Output of a DFT surrogate for possibly hypothetical materials.

With ML-r2SCAN, we obtain for a neutral missing silver atom in intermetallic TaCoAg2 (I4/mmm) (Ag-rich) a formation enthalpy of 0.80 eV. With ML-r2SCAN, we obtain for a neutral missing boron atom in zirconium boride (Zr5B6) (Cmmm) (B-rich) a formation enthalpy of 2.66 eV. Calculations on a neutral missing oxygen atom in inverse spinel cadmium orthostannate (P4122) (O-rich) with ML-r2SCAN yield a formation enthalpy of 3.56 eV. With ML-HSE06+D3, we obtain for a neutral missing sulfur atom in neodymium tin sulfide (Nd2Sn2S5) (P-3m1) (S-rich) a formation enthalpy of 2.79 eV. With ML-r2SCAN, we obtain for a neutral missing hafnium atom in intermetallic HfTi2Nb4 (R-3m) (Hf-rich) a formation enthalpy of 2.85 eV. Calculations on a neutral missing copper atom in CuSi2O5 (P21/c) (Cu-rich) with ML-r2SCAN yield a formation enthalpy of 3.98 eV. With ML-r2SCAN, we obtain for a neutral missing carbon atom in tungsten rhenium carbide (W2ReC3) (P-62m) (C-rich) a formation enthalpy of 2.48 eV. With ML-r2SCAN, we obtain for a neutral N vacancy in Hf16Nb3N19 (R-3) (N-rich) a formation enthalpy of 1.50 eV. With ML-r2SCAN, we obtain for a neutral missing arsenic atom in scandium niobium arsenide (ScNb4As6) (Cmcm) (As-rich) a formation enthalpy of 2.36 eV. With ML-r2SCAN, we obtain for a neutral missing titanium atom in titanium aluminum carbide (Ti2AlC) (P63/mmc) (Ti-rich) a formation enthalpy of 5.49 eV. With ML-r2SCAN+rVV10, we obtain for a neutral missing scandium atom in intermetallic ScTi2Al3 (Cmmm) (Sc-rich) a formation enthalpy of 2.54 eV. With ML-r2SCAN, we obtain for a neutral missing oxygen atom in Ca3Ge2O7 (P21/c) (O-rich) a formation enthalpy of 3.42 eV. With ML-r2SCAN, we obtain for a neutral missing tungsten atom in tungsten silicide (W3Si) (Pm-3n) (W-rich) a formation enthalpy of 2.09 eV. Calculations on a neutral Ir vacancy in SbTlOIr (P4/nmm) (Ir-rich) with ML-r2SCAN yield a formation enthalpy of 0.37 eV. With ML-r2SCAN, we obtain for a neutral missing germanium atom in ruthenium gallium germanide (Ru3GaGe2) (Cmmm) (Ge-rich) a formation enthalpy of 1.14 eV. Calculations on a neutral missing scandium atom in scandium calcium selenide (ScCaSe) (R-3m) (Sc-rich) with ML-r2SCAN yield a formation enthalpy of 1.28 eV.